Estimated by a model fitted to DFT

estimated HSE06 gives interstitial He (He_i) diffusion in SiC (F-43m) (3C, q=+2) a migration barrier of 2.14 eV. ML-estimated r²SCAN predicts that interstitial Ge (Ge_i) diffusion in ZnTe (q=-2) has a migration barrier of 0.83 eV. ML-estimated HSE06 gives interstitial Fe (Fe_i) diffusion in HfO2 (Pca2_1) (polar orthorhombic, q=+1) a migration barrier of 2.3 eV. estimated r²SCAN predicts that vanadium migration by the interstitial mechanism in Ge (Fd-3m) (diamond-cubic, charge +3) has a migration barrier of 0.98 eV. ML-estimated r²SCAN gives interstitial C (C_i) diffusion in BAs (F-43m) (zinc-blende, q=+2) a migration barrier of 1.2 eV. ML-r²SCAN gives F migration by the vacancy mechanism in TiO2 (I41/amd) (anatase, on O's site, paired with a vacancy of O, charge +3) a migration barrier of 1.31 eV. surrogate HSE06 gives Ti migration by the vacancy mechanism in MgO (Fm-3m) (rock-salt, on Mg's site, paired with a vacancy of Mg, charge -1) a migration barrier of 2.68 eV. ML-r²SCAN gives interstitial Si (Si_i) diffusion in AlN (q=+2) a migration barrier of 1.34 eV.